Machine-learning estimates, not calculations

Within estimated HSE06, a Ti atom occupying a W site beside a Si_W substitution in 2H-WS2 (P63/mmc) is found to have a binding energy (Fermi level at the conduction band's bottom) of -1.6 eV.

The C_Se-V_Zn pair in zinc-blende ZnSe was studied in ML-HSE06 (remark: shallow levels aren't counted), where its E(+2/0) − E_VBM equals 0.47 eV.

Within ML-HSE06, a complex of a missing silicon atom and a chromium atom at an interstitial site in zinc-blende SiGe (an ordered alloy) (remark: shallow levels aren't counted) is found to have a 0/-1 level relative to the VBM of 0.57 eV.

Pd occupying one Si site next to the Sn-on-Si substitution in diamond cubic Si (Fd-3m) was studied in ML-predicted HSE06 (remark: shallow levels aren't counted), where its energy of the +1/0 transition above the valence band top equals 0.36 eV.

Titanium on the oxygen site next to a K_i interstitial in anatase (TiO2) was studied in surrogate HSE06, where its binding energy (positive if they attract) (Ti_O(-1) + K_i(+1) → Ti_O–K_i(0)) equals 0.16 eV.

Within ML-HSE06, one Fe atom in place of a host Al atom and Zn occupying one Al site on neighbouring sites in wurtzite AlN (P63mc) (remark: shallow levels aren't counted) is found to have a thermodynamic charge transition level (+1/0) from the valence band of 0.23 eV.

Sr substituting for Zr directly beside the Se_O substitutional defect in monoclinic ZrO2 was studied in ML-predicted HSE06, where its binding energy (positive if they attract) (Fermi level at mid-gap) equals 0.39 eV.

Within ML-predicted HSE06, Na substituting for Cd next to a Sn_Cd substitution in zinc-blende CdTe (F-43m) (remark: shallow levels aren't counted) is found to have a ε(+1/-1) referenced to the valence band edge of 1.18 eV.